# Values estimated by a neural network for materials that may not exist (not simulated directly)

crystal & space group & case & functional & remark & charge-state transition level (+/0) under the CBM [eV] \\
\hline
BaCo$_{2}$Ge$_{4}$S$_{6}$ & Pbca, #61 & vacant sulfur site & ML-DD-RSH-CAM & further charges may be stable & 1.4 \\
WMoS$_{4}$ (tungsten molybdenum sulfide) & Amm2, #38 & fluorine substitutional on sulfur & ML-r²SCAN+rVV10 with HSE06 band edges & further charges may be stable & 0.9 \\